Surrogate-model predictions

Crystal  Method  Remark  Ideal work of separation (W_sep) [J/m^2]
P4/nmm CaHBr(001) on P4/nmm SnO(001)  estimated r²SCAN+rVV10  -  0.29
CaCl2(100) deposited on Ag2GeS3(110)  estimated r²SCAN+rVV10  -  0.23
hexagonal NbN(10-11) deposited on Sm(0001)  estimated r²SCAN+rVV10  -  3.08
MgSe2(100) deposited on RuSi(100)  estimated r²SCAN+rVV10  -  1.67
Na(110) deposited on GaP(100)  estimated r²SCAN+rVV10  this method failed a lab check: work of separation  1.47
F-43m SiC(100) on R-3m CuGaO2(01-12)  estimated r²SCAN+rVV10  -  3.02
Pnnm FeP2(010) on Fm-3m Na2Te(110)  estimated r²SCAN+rVV10  -  0.54
LaB6(111) deposited on Mo2GaC(0001)  estimated r²SCAN+rVV10  -  4.02
Fm-3m K2Pt(110) on P-43m Cu3VS4(100)  estimated r²SCAN+rVV10  -  1.08
NbP(101) deposited on Bi(0001)  estimated r²SCAN+rVV10  -  1.06
AlB2(0001) deposited on cubic HfO2(111)  estimated r²SCAN+rVV10  this method failed a lab check: work of separation  1.01
hexagonal NbN(10-10) deposited on Sb(01-15)  estimated r²SCAN+rVV10  -  0.42